Properties predicted by machine learning for known or invented materials (not first-principles results)

Calculations on Cs4SrBr6 (#167) with ML-r2SCAN+rVV10 yield a hole effective mass of 9.2 m0.

With ML-r2SCAN with HSE06 band edges, we obtain for Ni2In on SiGe(110) (remark: this method failed a lab check) a φ_Bn of 0.70 eV.

With ML-r2SCANh, we obtain for Ho4GaSbS9 (#41) (remark: 4f levels left out) an estimated bandgap energy of 3.21 eV.

With ML-r2SCAN+rVV10, we obtain for trigonal SiO2(10-11) with a W5Si3(101) overlayer, fit 3 (remark: this method failed a lab check) a separation work of 2.65 J/m2.

With ML-r2SCAN, we obtain for SrAg2TiS4 (#23) a mean κ_lat at 300 K with no phonon–isotope scattering (r2SCAN phonon BTE) of 0.62 W/(m·K).

With ML-HSE06, on the structure from r2SCAN+rVV10, we obtain for K4Li2WNiAs4 (#23) a HSE06 electronic dielectric constant of 6.99.

Calculations on the GaAs–GaAsSb (Sb fraction 0.625) heterointerface, strained to GaAs (001) with ML-HSE06 with spin–orbit coupling (remark: this method failed a lab check) yield a valence band step from the second layer to the first layer of -0.80 eV.

With ML-r2SCAN, we obtain for a zinc orthovanadate(101) slab (#14) a surface energy γ of 0.59 J/m2.

Calculations on C30H24Cl6N4O8Zn2 (P-1) with ML-r2SCAN+rVV10 yield a bulk modulus B of 16.2 GPa.

Calculations on the B–Ga antisite pair in Ga5B16 (#51) (charge: 0) with ML-r2SCAN yield an energy required to interchange two atoms on nearby lattice sites of 2.52 eV.

Calculations on PtZr on amorphous Al2O3 with 7 O/nm² between them with ML-r2SCAN (remark: a learned potential made the glass; this method failed a lab check) yield an effective metal work function of 4.33 eV.

Calculations on Hf and Sn on each other's sites in Hf5AlSn3 (P63/mcm) (charge: 0) with ML-r2SCAN yield an energy required to interchange two atoms on nearby lattice sites of 2.55 eV.

With ML-r2SCAN+rVV10, we obtain for CsNb4C8 (#160) a bulk modulus B of 110 GPa.

With ML-r2SCAN, we obtain for a SrSi contact to SiGe(100) an interfacial energy γ of 0.31 J/m2.

Calculations on interstitial zinc diffusion in zinc telluride (ion charge: 2, path: the easiest) with ML-r2SCAN+rVV10 on a learned potential's paths yield a diffusion barrier of 0.36 eV.

Calculations on Ca6Al2Sb (#71) with ML-r2SCAN yield an ω_p of 1.89 eV.

With ML-r2SCAN+rVV10, we obtain for InP(110) with a SrTiO3(100) overlayer (remark: this method failed a lab check) a separation work of 0.65 J/m2.

Calculations on a CuAl3PN5(100) slab (#113) (from the bulk band edges) with ML-HSE06 yield an IP of 5.34 eV.

Calculations on Ti2Ga2Ge (#164) with ML-r2SCAN+rVV10 yield a formation energy from the elements of -0.46 eV atom⁻¹.

With ML-r2SCAN+rVV10, we obtain for BiSn2Se5 (#3) an estimated bandgap energy of 0.00 eV.

With ML-r2SCAN, we obtain for Fr3NbSe4 (#217) a high-frequency dielectric constant ε_∞ (r2SCAN) of 3.96.

With ML-r2SCAN, we obtain for a Cd2SeS(11-20) slab (#160) an IP of 6.07 eV.

Calculations on MgAl2GeN4 (#4) with ML-r2SCANh yield a formation energy from the elements of -1.18 eV atom⁻¹.

With ML-r2SCAN+rVV10, we obtain for Ta2Se/1L MoSSe (Se side down) a work per unit area to rigidly separate the interface of 0.34 J/m2.

Calculations on Ga12SbAs3Se8S4 (#40) with ML-r2SCAN+rVV10 yield an estimated bandgap energy of 1.40 eV.

Calculations on a Sr_Ag center in TbErAg2Se4 (#35) with ML-HSE06 (remark: further charges may be stable; 4f levels left out) yield a (+1/0) thermodynamic transition level above the valence band edge of 1.82 eV.

With ML-r2SCAN with HSE06 band edges, we obtain for a Nb5Sb4 contact to Ge(110) (remark: this method failed a lab check) a φ_Bn of 0.59 eV.

With ML-r2SCAN with hybrid band edges, we obtain for an a-Ta0.7Ti0.3O2.35 gate dielectric on InGaAs2 (remark: a learned potential made the glass; this method failed a lab check) a conduction band step from the semiconductor to the insulator of 1.83 eV.

Calculations on a TiNp2O6(11-1) slab (#12) with an ML model of the study of adsorption in HSE06 (starting from r2SCAN's structures) yield a HSE06 adsorption energy of H of -0.09 eV.

With ML-r2SCAN on a learned potential's paths, we obtain for K migration by the vacancy mechanism in CrK7 (P-6m2) (path: the easiest) a diffusion barrier of 0.26 eV.

With ML-r2SCAN, we obtain for CuHfO3 (#194) a formation energy from the elements of -2.37 eV atom⁻¹.

Calculations on a dilute Cu impurity in omega-hafnium with ML-r2SCAN yield a ΔH_sol (elemental solute reference) of 0.66 eV.